Estimated by a model fitted to DFT

| Compound | Theory | Remark | Ideal work of separation [J/m2] |
|---|---|---|---|
| cubic SrPd$_{2}$(111) on monoclinic Pd$_{5}$B$_{2}$(100) | ML-r2SCAN+rVV10 | - | 2.68 |
| tetragonal CoPt(100) on zinc-blende BeTe(111)A | ML-r2SCAN+rVV10 | this method failed a lab check: work of separation | 2.19 |